These calculated values have been blurred a little, so none is exact

approximate HSE06 gives an In_Hf substitution beside a F_O substitution in monoclinic HfO2 a stabilization energy of the pair in F_O(+1) + In_Hf(-1) → F_O–In_Hf(0) of -0.16 eV. approximate HSE06 gives a B_Si substitution paired with a manganese interstitial in diamond cubic Si [Fd-3m] a pair binding energy at total charge +1 of 0.87 eV. approximate HSE06 predicts that the S_N-N_i complex in wurtzite GaN (remark: S_N–N_i(+4) has rearranged away from the named sites; S_N–N_i(+4) may not be converged) has a binding energy (Fermi level at the valence band's top) of -2.43 eV. approximate HSE06 gives a chlorine atom occupying an oxygen site paired with zirconium replacing an aluminum atom in corundum (Al2O3) (remark: Cl_O–Zr_Al(-2) has rearranged away from the named sites; the host may rearrange around Cl_O–Zr_Al(-2); some electrons of Cl_O–Zr_Al(-3) may be the host's own) a ε(-2/-3) above the valence band maximum of 7.89 eV. approximate HSE06 predicts that fluorine replacing an oxygen atom next to substitutional lanthanum on the zirconium sublattice in HfZrO4 [Pc] (an ordered alloy) has a +1/0 level below the conduction band minimum of 5.04 eV. approximate HSE06 gives Cl on C's site next to interstitial C in 4H-SiC [P63mc] (remark: Cl_C–C_i(0) has rearranged away from the named sites) a neutral binding energy of 4.01 eV.